Output of a DFT surrogate

At the ML-r2SCAN level, Ta2O5 [Imma] (remark: without LO-TO splitting) shows an ω_max(Γ) of 930 cm-1.
At the ML-r2SCAN level, Li7Ge3N18 [Pnnm] (remark: without LO-TO splitting) shows an ω_max(Γ) of 1873 cm-1.
At the ML-r2SCAN level, WSi2As4 [P42nm] (remark: without LO-TO splitting) shows an ω_max(Γ) of 446 cm-1.
At the ML-r2SCANh level, LaNbO4 [C2/c] (remark: without LO-TO splitting) shows an ω_max(Γ) of 818 cm-1.